Machine-learning estimates, not calculations

platinum (100) on potassium peroxide (110)
functional: estimated r2SCAN+rVV10
remark: this method failed a lab check: work of separation
interfacial work of separation: 1.16 J/m2

titanium nickel tin (110) on LiRhO2 (10-14)
functional: estimated r2SCAN+rVV10
interfacial work of separation: 3.05 J/m2

strontium hafnate (010) on aluminum arsenide (100)
functional: estimated r2SCAN+rVV10
interfacial work of separation: 1.89 J/m2

Hf3Si2 (111) on nickel nitride (0001)
functional: estimated r2SCAN+rVV10
interfacial work of separation: 4.56 J/m2

Pd7Se4 (010) on dysprosium (10-10)
functional: estimated r2SCAN+rVV10
interfacial work of separation: 3.81 J/m2

V2MoO8 (010) on copper tantalum selenide (110)
functional: estimated r2SCAN+rVV10
interfacial work of separation: 0.62 J/m2

vanadium nitride (100) on SrHg (100)
functional: estimated r2SCAN+rVV10
interfacial work of separation: 1.4 J/m2

film of titanium nitride (001) on Al-ended aluminum diboride (0001)
functional: estimated r2SCAN+rVV10
remark: this method has passed no lab check, and failed one on pairs that react
interfacial work of separation: 1.6 J/m2